# Machine-learning estimates for real and hypothetical materials

Task: estimate the ML-r2SCAN+rVV10 result for I-43m Li3NbO4(110) on F-43m ScNiBi(110) (remark: this method failed a lab check).
Answer: work of separation (WoS) 0.92 J/m²

Q: What does ML-r2SCAN+rVV10 give for InSe(0001) (P6̄m2) covered by NaMgF₃(010) (Pnma) (remark: this method failed a lab check)?
A: The work of separation (WoS) is 0.30 J/m².

Q: What does ML-r2SCAN+rVV10 give for MgGeP₂(001) (I4̄2d) covered by Cu(110) (Fm3̄m) (remark: this method failed a lab check)?
A: The work of separation (WoS) is 2.28 J/m².

Q: What does ML-r2SCAN+rVV10 give for LaRhO₃(100) (Pnma) covered by Co(101̄0) (P6₃/mmc) (remark: this method failed a lab check)?
A: The work of separation (WoS) is 2.68 J/m².

Task: estimate the ML-r2SCAN+rVV10 result for CaZrO₃(100) (Pnma) covered by TiGe₂(111) (Fddd) (remark: this method failed a lab check).
Answer: work of separation (WoS) 0.97 J/m²

Task: estimate the ML-r2SCAN+rVV10 result for CaO(100) (Fm3̄m) covered by SrNbO₃(010) (Pnma) (remark: this method failed a lab check).
Answer: work of separation (WoS) 1.58 J/m²

Q: What does ML-r2SCAN+rVV10 give for Pnma NaMgF3(001) on I41/a HfGeO4(112) (remark: this method failed a lab check)?
A: The work of separation (WoS) is 1.68 J/m².

Q: What does ML-r2SCAN+rVV10 give for P4/mmm CoPt(001) on P4mm BaTiO3(110) (remark: this method failed a lab check)?
A: The work of separation (WoS) is 1.70 J/m².

Q: What does ML-r2SCAN+rVV10 give for TeO₃(011̄2) (R3̄c) covered by Y₂SiO₅(101̄) (C2/c) (remark: this method failed a lab check)?
A: The work of separation (WoS) is 1.81 J/m².

Task: estimate the ML-r2SCAN+rVV10 result for P-43m Cu3NbSe4(110) on Fdd2 Sr3As4(010) (remark: this method failed a lab check).
Answer: work of separation (WoS) 0.92 J/m²

Q: What does ML-r2SCAN+rVV10 give for P63/mmc Hf(10-10) on P4/nbm SrAl2Te4(100) (remark: this method failed a lab check)?
A: The work of separation (WoS) is 1.63 J/m².

Q: What does ML-r2SCAN+rVV10 give for TiPtGe(110) (F4̄3m) covered by Ta₂C(011̄1) (P3̄m1) (remark: this method failed a lab check)?
A: The work of separation (WoS) is 3.39 J/m².